Properties predicted by machine learning for known or invented materials.

We ran ML-r2SCAN+rVV10 on monoclinic LaTaO4(001) on top of cubic Dy2O3(110) (remark: this method failed a lab check) and found that its work of separation per unit area is 2.15 J/m2. When Mg4IrCa3 [P4/mmm] is calculated with ML-r2SCAN meta-GGA, the formation energy per atom is -0.18 eV/atom. When a tetragonal LaOF(101)/tetragonal CuGaSe2(101) heterostructure is calculated with ML-r2SCAN+rVV10 with HSE06 band edges, the band offset VBM(LaOF) − VBM(CuGaSe2) is -2.25 eV. We ran ML-r2SCAN+rVV10 with HSE06 band edges on Fm-3m HfN(100) on P41212 SiO2(100) (remark: this method failed a lab check) and found that its electron Schottky barrier is 2.63 eV.